TlPt(SeO4)2 (space group C2/m) by ML-r²SCAN => CBM effective mass 2.59 m_0
AsH4F (space group P-43m) by ML-r2SCAN+rVV10 => CBM effective mass 0.54 m_0
Rb6TaO5Cl (space group F-43m) by ML-r2SCAN+rVV10 => CBM effective mass 0.54 m_0
Mg2AlCr3S8 (space group R-3m) by ML-r²SCAN => CBM effective mass 1.09 m_0
Tl3V3H6I8Br16 (space group P-1) by ML-r2SCAN+rVV10 => CBM effective mass 8.1 m_0
Ba2Nb2O7 (space group C2/m) by ML-r²SCAN => CBM effective mass 1.02 m_0
CsK4RbBe12B10O30 (space group C2) by ML-r²SCAN => CBM effective mass 0.61 m_0
PmTaBr8 (space group P21/c) by ML-r2SCAN+rVV10 => CBM effective mass 3.5 m_0